Approximate values from a learned model (not calculations)

PdS$_{2}$ monolayer on a NiAl(110) electrode / ML-r²SCAN+rVV10 with HSE06 band edges (remark: this method failed a lab check) / electron injection barrier 0.77 eV